Predictions of a model fitted to DFT:

Calculations on the (100) face of cubic Mg₃CdPo₄ [P-43m, #215] (from the bulk band edges) with ML-r2SCAN+rVV10 yield an ionization potential (IP) of 6.04 eV.
Calculations on the (331) face of cubic Li₆CaI₈ [Fm-3m, #225] (from the bulk band edges) with ML-r2SCAN+rVV10 yield an ionization potential (IP) of 6.40 eV.
With ML-r2SCAN, we obtain for the (100) face of orthorhombic La₃O₂F₅ [Pnma, #62] (from the bulk band edges) an ionization potential (IP) of 6.34 eV.
Calculations on the (100) face of triclinic BiMoAsO₆ [P-1, #2] (from the bulk band edges) with ML-r2SCAN yield an ionization potential (IP) of 6.41 eV.
With ML-HSE06, we obtain for the (110) face of monoclinic Ag₂SnSiSe₂S₂ [C2, #5] (from the bulk band edges) an ionization potential (IP) of 5.60 eV.
Calculations on the (20-1) face of monoclinic AgV₃O₈ [P2₁/m, #11] (from the bulk band edges) with ML-r2SCAN yield an ionization potential (IP) of 7.01 eV.
With ML-r2SCAN+rVV10, we obtain for the (101) face of monoclinic Cs₂RbBAs₂ [C2/c, #15] (from the bulk band edges) an ionization potential (IP) of 2.87 eV.
With ML-r2SCAN, we obtain for the (130) face of monoclinic Cu₂SiS₃ [C2, #5] (from the bulk band edges) an ionization potential (IP) of 5.36 eV.
Calculations on the (010) face of orthorhombic NaAc(CO₃)₂ [Pmc2₁, #26] (from the bulk band edges) with ML-HSE06 yield an ionization potential (IP) of 7.31 eV.
Calculations on the (001) face of monoclinic AgCr₅Se₈ [P2₁/m, #11] (from the bulk band edges) with ML-r2SCAN yield an ionization potential (IP) of 4.56 eV.
With ML-HSE06, we obtain for the (110) face of cubic TiP₂O₇ [Pa-3, #205] (from the bulk band edges) an ionization potential (IP) of 11.06 eV.
With ML-HSE06, we obtain for the (101) surface of YMgO(BO3) [Pnma] (from the bulk band edges) an ionization potential (IP) of 6.97 eV.
Calculations on the (001) face of monoclinic BaSeO₃ [P2₁/m, #11] (from the bulk band edges) with ML-HSE06 yield an ionization potential (IP) of 6.30 eV.
Calculations on the (11-1) face of monoclinic Cs₂SrV₂O₇ [C2/c, #15] (from the bulk band edges) with ML-HSE06 yield an ionization potential (IP) of 6.72 eV.
Calculations on the (001) face of orthorhombic K₄CdB₃SbAs₂P₂ [Pmma, #51] (from the bulk band edges) with ML-r2SCAN+rVV10 yield an ionization potential (IP) of 2.63 eV.
With ML-r2SCAN, we obtain for the (100) surface of Ba2CuF6 [Cmce] (from the bulk band edges) an ionization potential (IP) of 6.87 eV.
With ML-HSE06, we obtain for the (01-12) face of rhombohedral NiPtO₃ [R-3, #148] (from the bulk band edges) an ionization potential (IP) of 6.84 eV.
Calculations on the (001) surface of NaLi3S2 [P21/m] (from the bulk band edges) with ML-r2SCAN yield an ionization potential (IP) of 4.14 eV.
Calculations on the (100) face of tetragonal RaTe₃ [P-42₁m, #113] (from the bulk band edges) with ML-HSE06 yield an ionization potential (IP) of 5.66 eV.
Calculations on the (10-4) face of monoclinic BaMg₃Zn₇Sb₂Se₃O₂₃ [P2₁/c, #14] (from the bulk band edges) with ML-r2SCAN yield an ionization potential (IP) of 6.55 eV.
With ML-HSE06, we obtain for the (10-1) surface of LiMg2ReN4 [P21/m] (from the bulk band edges) an ionization potential (IP) of 5.27 eV.
With ML-HSE06, we obtain for the (100) face of monoclinic Gd₂ZrO₅ [P2₁/c, #14] (from the bulk band edges) an ionization potential (IP) of 6.29 eV.
With ML-HSE06, we obtain for the (101) face of tetragonal Cu₂MgGeTe₄ [I-42m, #121] (from the bulk band edges) an ionization potential (IP) of 5.49 eV.
With ML-r2SCAN, we obtain for the (100) face of orthorhombic ZnGa₄S₇ [Cmcm, #63] (from the bulk band edges) an ionization potential (IP) of 6.56 eV.
Calculations on the (010) surface of Y3BiSe6 [Cmc21] (from the bulk band edges) with ML-r2SCAN+rVV10 yield an ionization potential (IP) of 6.22 eV.
Calculations on the (111) face of cubic Na₂S [Fm-3m, #225] (from the bulk band edges) with ML-HSE06 yield an ionization potential (IP) of 4.54 eV.
With ML-r2SCAN, we obtain for the (110) face of tetragonal P₂Se₅ [I4/mmm, #139] (from the bulk band edges) an ionization potential (IP) of 5.69 eV.
With ML-r2SCAN, we obtain for the (101) face of orthorhombic GaSiS [Pnma, #62] (from the bulk band edges) an ionization potential (IP) of 5.24 eV.
With ML-r2SCAN, we obtain for the (10-10) face of hexagonal Cs₂S₂O₆ [P6₃mc, #186] (from the bulk band edges) an ionization potential (IP) of 6.28 eV.
With ML-HSE06, we obtain for the (201) face of orthorhombic Ca₂ZrTe₄ [Pbam, #55] (from the bulk band edges) an ionization potential (IP) of 4.80 eV.
Calculations on the (110) face of orthorhombic ScInS₃ [Cmc2₁, #36] (from the bulk band edges) with ML-HSE06 yield an ionization potential (IP) of 6.60 eV.
Calculations on the (001) face of monoclinic PbFe₂(SeO₃)₂Cl₂ [P2₁, #4] (from the bulk band edges) with ML-r2SCAN yield an ionization potential (IP) of 6.87 eV.